Calculated results with some random noise added

- α-quartz GeO2 (P3121), Y_Ge substitutional defect immediately neighbouring an extra H atom between lattice sites: approximate HSE06 (remark: Y_Ge can rearrange into a lower defect) energy lowering upon pairing, Y_Ge(0) + H_i(+1) → Y_Ge–H_i(+1) 0.79 eV
- rhombohedral LaAlO3 (R-3c), nearest-neighbor pair of an O vacancy and a vacancy on the Al site: approximate HSE06 (remark: the host may rearrange around v_Al–v_O(+2)) binding energy for v_Al(0) + v_O(+2) → v_Al–v_O(+2) 1.23 eV
- HfZrO4 (Pc), Sc on Hf's site, an ordered alloy: approximate HSE06 (remark: the host may rearrange around Sc_Hf(+1)) +1/0 level below the conduction band minimum 5.52 eV
- wurtzite AlN (P63mc), nearest-neighbor pair of an extra, interstitial N atom and Zr in place of one Al atom: approximate HSE06 neutral binding energy 3.82 eV
- bulk 2H-MoS2, carbon in place of one sulfur atom: approximate HSE06 transition level below conduction band (0/-1) 0.62 eV
- monoclinic ZrO2, Sr_Zr-Sr_Zr complex: approximate HSE06 (remark: the host may rearrange around Sr_Zr–Sr_Zr(-2); the host may rearrange around Sr_Zr(0)) binding energy (positive if they attract) (Sr_Zr(-2) + Sr_Zr(0) → Sr_Zr–Sr_Zr(-2)) 0.88 eV
- monoclinic HfO2, C_O-In_Hf complex: approximate HSE06 (remark: the host may rearrange around C_O–In_Hf(+2)) binding energy for C_O(+3) + In_Hf(-1) → C_O–In_Hf(+2) 1.35 eV
- orthorhombic Si2N2O, mobile interstitial Cu with charge +1: approximate r2SCAN migration enthalpy (along [0 0 1]) 0.03 eV
- fluorite CaF2, Mg interstitial in the +2 charge state: approximate r2SCAN diffusion barrier (in all three dimensions) 1.86 eV
- rutile SnO2 (P42/mnm), Al_Sn-Zn_Sn complex: approximate HSE06 binding energy associated with Al_Sn(-1) + Zn_Sn(-2) → Al_Sn–Zn_Sn(-3) -0.81 eV
- α-quartz SiO2, vacancy left by a missing O atom in the first coordination shell of the V_O defect: approximate HSE06 energy lowering upon pairing, v_O(-1) + v_O(0) → v_O–v_O(-1) 1.16 eV
- YF3 (Pnma), Li(i) in charge state +1, orthorhombic: approximate HSE06 long-range migration barrier (along [0 1 0]) 1.27 eV